Estimates for ideal, clean interfaces

When a film of FeAl6(001) (Cmcm) on Bi2Te2S(0001) (R-3m) is calculated with ML-predicted r2SCAN+rVV10 (remark: this method failed a lab check: work of separation), the separation work is 0.66 J m⁻².
When a film of dimolybdenum carbide (111) (Pbcn) on Mo3Te4(10-11) (R-3) is calculated with ML-predicted r2SCAN+rVV10, the separation work is 2.31 J m⁻².
We ran ML-predicted r2SCAN+rVV10 on a film of NbBO4(110) (I4_1/amd) on lanthanum nitride (100) (Fm-3m) and found that its separation work is 0.86 J m⁻².
When a film of silver(111) (Fm-3m) on argon(100) (Fm-3m) is calculated with ML-predicted r2SCAN+rVV10 (remark: this method failed a lab check: work of separation), the separation work is 0.15 J m⁻².
When a film of tantalum hemicarbide (0001) (P-3m1) on manganese aluminum (201) (P4/mmm) is calculated with ML-predicted r2SCAN+rVV10, the separation work is 4.07 J m⁻².
When a film of barium chloride (100) (Pnma) on cesium lead fluoride (100) (Pm-3m) is calculated with ML-predicted r2SCAN+rVV10, the separation work is 0.42 J m⁻².
We ran ML-predicted r2SCAN+rVV10 on Im-3m Ir3Ge7(100) on Cmcm ZrSi(010) and found that its separation work is 2.15 J m⁻².
We ran ML-predicted r2SCAN+rVV10 on a film of thulium(10-11) (P6_3/mmc) on tantalum disulfide (0001) (P6_3/mmc) and found that its separation work is 3.28 J m⁻².
When a film of SrNbO3(010) (Pnma) on nickel subsulfide (10-11) (R32) is calculated with ML-predicted r2SCAN+rVV10, the separation work is 1.93 J m⁻².
We ran ML-predicted r2SCAN+rVV10 on a film of platinum(110) (Fm-3m) on YZn(111) (Pm-3m) and found that its separation work is 5.46 J m⁻².
When P42/n Zr3Si(110) on Im-3m W(110) is calculated with ML-predicted r2SCAN+rVV10, the separation work is 4.62 J m⁻².
When a rhenium(0001)/Ru-terminated ruthenium monosilicide (111) stack is calculated with ML-predicted r2SCAN+rVV10 (remark: this method has passed no lab check, and failed one on pairs that react), the ideal work of separation (W_sep) is 4.22 J m⁻².
We ran ML-predicted r2SCAN+rVV10 on a film of BaNb4O6(100) (P4/mmm) on scandium monosilicide (111) (Cmcm) and found that its separation work is 2.49 J m⁻².
We ran ML-predicted r2SCAN+rVV10 on Pm-3m ZrIr3(111) on R-3m Bi2Te3(0001) (remark: this method failed a lab check: work of separation) and found that its separation work is 1.74 J m⁻².
When a film of zinc selenide (110) (F-43m) on potassium tantalate (110) (Pm-3m) is calculated with ML-predicted r2SCAN+rVV10, the separation work is 0.9 J m⁻².
When a film of LaCd(100) (Pm-3m) on tungsten disilicide (110) (I4/mmm) is calculated with ML-predicted r2SCAN+rVV10, the separation work is 2.94 J m⁻².
We ran ML-predicted r2SCAN+rVV10 on a film of V3Sb(111) (Pm-3n) on zirconia(111) (Fm-3m) (remark: this method failed a lab check: work of separation) and found that its separation work is 2.08 J m⁻².
When a film of BaPd(010) (Cmcm) on dicobalt boride (101) (I4/mcm) is calculated with ML-predicted r2SCAN+rVV10, the separation work is 1.97 J m⁻².
When a film of niobium(100) (Im-3m) on hafnium diselenide (0001) (P-3m1) is calculated with ML-predicted r2SCAN+rVV10 (remark: this method failed a lab check: work of separation), the separation work is 1.8 J m⁻².
We ran ML-predicted r2SCAN+rVV10 on a film of titanium diboride (10-11) (P6/mmm) on tungsten mononitride (10-10) (P-6m2) and found that its separation work is 2.86 J m⁻².
When a film of iron platinum (100) (P4/mmm) on tantalum nitride (11-20) (P-62m) is calculated with ML-predicted r2SCAN+rVV10, the separation work is 2.93 J m⁻².
When a film of tristrontium silicate (100) (P4/ncc) on cadmium uranate (010) (Cmmm) is calculated with ML-predicted r2SCAN+rVV10, the separation work is 0.76 J m⁻².
When a CuPd(110)/ditantalum silicide (101) stack is calculated with ML-predicted r2SCAN+rVV10 (remark: this method has passed no lab check, and failed one on pairs that react), the ideal work of separation (W_sep) is 4.31 J m⁻².
When P4/mmm K2PdCl4(100) on R-3m KDyS2(0001) is calculated with ML-predicted r2SCAN+rVV10, the separation work is 0.78 J m⁻².
We ran ML-predicted r2SCAN+rVV10 on Pnma Fe3C(010) on Fm-3m Au(111) and found that its separation work is 3.56 J m⁻².
We ran ML-predicted r2SCAN+rVV10 on a film of Ba3P4(110) (Fdd2) on CuScS2(11-20) (P3m1) and found that its separation work is 1.15 J m⁻².
When a film of MgCu2(111) (Fd-3m) on disilicon dinitride oxide (010) (Cmc2_1) is calculated with ML-predicted r2SCAN+rVV10 (remark: this method failed a lab check: work of separation), the separation work is 2.83 J m⁻².
When a film of silica(01-11) (P3_221) on silver oxide (100) (Pn-3m) is calculated with ML-predicted r2SCAN+rVV10, the separation work is 1.53 J m⁻².
When a film of rhenium(0001) (P6_3/mmc) on PdCu3(110) (Pm-3m) is calculated with ML-predicted r2SCAN+rVV10, the separation work is 3.73 J m⁻².
When a film of Ca2AsI(0001) (R-3m) on titanium dioxide (100) (P4_2/mnm) is calculated with ML-predicted r2SCAN+rVV10, the separation work is 0.24 J m⁻².
When P63/mmc Ru(0001) on R-3 In6WO12(0001) is calculated with ML-predicted r2SCAN+rVV10 (remark: this method failed a lab check: work of separation), the separation work is 1.65 J m⁻².
When a gold(111)/S-terminated Ti2SC(0001) stack is calculated with ML-predicted r2SCAN+rVV10 (remark: this method has passed no lab check, and failed one on pairs that react), the ideal work of separation (W_sep) is 0.97 J m⁻².